Surrogate-model predictions

| crystal | symmetry | case | functional | remark | result |
|---|---|---|---|---|---|
| baddeleyite (ZrO2) | - | vacancy–cadmium complex (VO–CdZr) | surrogate DFT-HSE06 | - | binding energy (positive if they attract) (Cd_Zr(0) + v_O(+2) → Cd_Zr–v_O(+2)) 1.01 eV |
| zinc-blende AlAs | F-43m | interstitial Cr next to interstitial Fe | surrogate DFT-HSE06 | shallow levels aren't counted | transition level above valence band (+2/+1) 0.7 eV |
| InGaZnO4 | P2/m | sulfur–lutetium complex (SO–LuGa), an ordered alloy | ML-estimated DFT-HSE06 | shallow levels aren't counted | transition level above valence band (+5/+4) 0.07 eV |
| sapphire (Al2O3) | - | sodium–lanthanum complex (Na_{i}–La_{Al}) | ML-DFT-HSE06 | - | binding energy (positive if they attract) (Fermi level at the conduction band's bottom) 0.79 eV |
| α-SnO | P4/nmm | sodium–carbon complex (NaSn–CSn) | surrogate DFT-HSE06 | shallow levels aren't counted | transition level above valence band (+1/-1) 0.46 eV |
| quartz (SiO2) | P3221 | niobium–aluminum complex (NbSi–AlSi) | ML-estimated DFT-HSE06 | shallow levels aren't counted | transition level above valence band (0/-1) 5.65 eV |
| GaN | - | strontium–carbon complex (SrGa–CGa) | ML-predicted DFT-HSE06 | - | binding energy (positive if they attract) (Fermi level at the conduction band's bottom) 1.35 eV |
| WC-type TaN | - | Vac_{Ta}-mediated Hf_{Ta} diffusion | estimated DFT-r2SCAN | - | migration barrier 4.12 eV |